Machine-learning estimates, not calculations

Within estimated r2SCAN+rVV10, InSb(110) on top of RbLaSe₂(101̄4) is found to have a work of separation (WoS) of 0.4 J m⁻².
Within estimated r2SCAN+rVV10, Im-3m Li(111) on Pnma Ca3SiO(110) (remark: this method failed a lab check: work of separation) is found to have a work of separation (WoS) of 1.2 J m⁻².
Within estimated r2SCAN+rVV10, Sr₂Nb₂O₇(010) on top of Cu₃NbSe₄(110) is found to have a work of separation (WoS) of 0.6 J m⁻².
Within estimated r2SCAN+rVV10, Zn(0001)/lithium niobate-type LiTaO₃(112̄0) (remark: this method failed a lab check: a work of adhesion's change between two substrates) is found to have an interfacial cleavage energy of 0.6 J m⁻².
Within estimated r2SCAN+rVV10, NiO(100) on top of Ge(100) is found to have a work of separation (WoS) of 0.8 J m⁻².
Within estimated r2SCAN+rVV10, LiPb(011̄2) on top of HgCdO₂(111̄) (remark: this method failed a lab check: work of separation) is found to have a work of separation (WoS) of 1.2 J m⁻².
Within estimated r2SCAN+rVV10, Tm(0001) on top of Ta₅N₆(0001) is found to have a work of separation (WoS) of 3.3 J m⁻².
Within estimated r2SCAN+rVV10, MgGeAs₂(110) on top of Na₂O(111) is found to have a work of separation (WoS) of 0.3 J m⁻².
Within estimated r2SCAN+rVV10, W(110)/MnP-type PtSi(210) (remark: this method has passed no lab check, and failed one on pairs that react) is found to have an interfacial cleavage energy of 3.8 J m⁻².
Within estimated r2SCAN+rVV10, Mo(110) on top of CaPtF₆(011̄2) (remark: this method failed a lab check: work of separation) is found to have a work of separation (WoS) of 2.9 J m⁻².
Fd-3m ScNi2(100) on F-43m InSb(110) was studied in estimated r2SCAN+rVV10 (remark: this method failed a lab check: work of separation), where its work of separation (WoS) equals 2 J m⁻².
CaIr₂P₂(101̄0) on top of CaH₂(100) was studied in estimated r2SCAN+rVV10, where its work of separation (WoS) equals 1.5 J m⁻².
Within estimated r2SCAN+rVV10, Fm-3m Rh(110) on Fd-3m PrPt2(100) is found to have a work of separation (WoS) of 4.4 J m⁻².
Within estimated r2SCAN+rVV10, SrGa₄(112) on top of TbMg(100) is found to have a work of separation (WoS) of 2.3 J m⁻².
TiGe₂(010) on top of FeAs₂(101) was studied in estimated r2SCAN+rVV10 (remark: this method failed a lab check: work of separation), where its work of separation (WoS) equals 2.2 J m⁻².
Within estimated r2SCAN+rVV10, TiAl₃(112) on top of hexagonal C(0001) is found to have a work of separation (WoS) of 0.3 J m⁻².
Within estimated r2SCAN+rVV10, Ti₂C(100) on top of TiGe₂(010) is found to have a work of separation (WoS) of 2.6 J m⁻².
Within estimated r2SCAN+rVV10, I4/mmm Pt2Si(112) on Pa-3 RuS2(100) (remark: this method failed a lab check: work of separation) is found to have a work of separation (WoS) of 1.7 J m⁻².
Pd₃Sn(110) on top of CeO₂(110) was studied in estimated r2SCAN+rVV10 (remark: this method failed a lab check: work of separation), where its work of separation (WoS) equals 1.8 J m⁻².
Within estimated r2SCAN+rVV10, La(001) on MgWO4(010) (wolframite structure) (remark: this method failed a lab check: a work of adhesion's change between two substrates) is found to have an interfacial cleavage energy of 1.4 J m⁻².
Within estimated r2SCAN+rVV10, CrB(021) on top of Sb(011̄5) is found to have a work of separation (WoS) of 2.7 J m⁻².
Rh₂P(111) on top of Ir(110) was studied in estimated r2SCAN+rVV10, where its work of separation (WoS) equals 3.8 J m⁻².
CuS(0001) on top of hexagonal GaN(0001)B was studied in estimated r2SCAN+rVV10 (remark: this method failed a lab check: work of separation), where its work of separation (WoS) equals 2.2 J m⁻².
YGa₂(101̄1) on top of ScB₂(0001) was studied in estimated r2SCAN+rVV10, where its work of separation (WoS) equals 3.5 J m⁻².